Approximate values from a learned model for real and hypothetical materials.

Ba6Y2W3O18 in P21/c by ML-r2SCAN → vibrational Helmholtz energy A_vib at 50 K 54.9 meV per atom